ML estimates (not first-principles results).

When trigonal PtHf5Zr6O24 [#162] (temperature: 300) is calculated with ML-r²SCAN+rVV10, the mean lattice thermal conductivity with one isotope of each element at 300 K by the Boltzmann equation in r2SCAN is 4 W/(m K).
We ran ML-r2SCAN meta-GGA on Na2GaAlSn4 [P21] (temperature: 300) and found that its mean lattice thermal conductivity with one isotope of each element at 300 K by the Boltzmann equation in r2SCAN is 1.2 W/(m K).
We ran ML-r²SCAN+rVV10 on As2O5 [Pnma] (temperature: 300) and found that its mean lattice thermal conductivity with one isotope of each element at 300 K by the Boltzmann equation in r2SCAN is 7 W/(m K).
We ran ML-r2SCAN meta-GGA on orthorhombic Ba3P6O6N8 [#19] (at 300 kelvin) and found that its isotopically pure lattice thermal conductivity is 2.8 W/(m K).
We ran ML-r2SCAN meta-GGA on monoclinic C6H3Li2N3O7 [#4] (temperature: 300) and found that its mean lattice thermal conductivity with one isotope of each element at 300 K by the Boltzmann equation in r2SCAN is 1.3 W/(m K).
We ran ML-r²SCAN+rVV10 on rhombohedral NaGa3Te5 [#155] (temperature: 300) and found that its mean lattice thermal conductivity with one isotope of each element at 300 K by the Boltzmann equation in r2SCAN is 0.7 W/(m K).
When tetragonal Cd2Ga2Cu2GeS8 [#121] is calculated with ML-r2SCAN meta-GGA, the mean lattice thermal conductivity with one isotope of each element at 300 K by the Boltzmann equation in r2SCAN is 5 W/(m K).
When CaIrO3-type NaCoF3 (at 300 kelvin) is calculated with ML-r²SCAN+U, the isotopically pure lattice thermal conductivity is 3.2 W/(m K).
When orthorhombic InGaTe3WS2 [#36] (at 300 kelvin) is calculated with ML-r²SCAN+rVV10, the isotopically pure lattice thermal conductivity is 6 W/(m K).
We ran ML-r²SCAN+rVV10 on monoclinic C11H11N3O [#4] (at 300 kelvin) and found that its isotopically pure lattice thermal conductivity is 1.6 W/(m K).
When rhombohedral CsPuTe2 [#166] (temperature: 300) is calculated with ML-r²SCAN+rVV10, the mean lattice thermal conductivity with one isotope of each element at 300 K by the Boltzmann equation in r2SCAN is 2.1 W/(m K).
When cubic Al6Zn3Te4Se8 [#227] is calculated with ML-r2SCAN meta-GGA, the mean lattice thermal conductivity with one isotope of each element at 300 K by the Boltzmann equation in r2SCAN is 4 W/(m K).
When rhombohedral CoIr3S6 [#146] (temperature: 300) is calculated with ML-r2SCAN meta-GGA, the mean lattice thermal conductivity with one isotope of each element at 300 K by the Boltzmann equation in r2SCAN is 23 W/(m K).
We ran ML-r2SCAN meta-GGA on CdAl10O16 [R3m] and found that its mean lattice thermal conductivity with one isotope of each element at 300 K by the Boltzmann equation in r2SCAN is 11 W/(m K).
We ran ML-r²SCAN+U on orthorhombic Ba2BiFeO5 [#36] (at 300 kelvin) and found that its isotopically pure lattice thermal conductivity is 2.1 W/(m K).
We ran ML-r²SCAN+rVV10 on Cs2Rb2RuO4 [C2/m] (at 300 K) and found that its isotopically pure lattice thermal conductivity is 1.2 W/(m K).